Task: estimate the ML-r²SCAN result for AlIn₃Ni₂Bi₃₃Pd₂₆ [#12].
Answer: formation enthalpy -0.3 eV/atom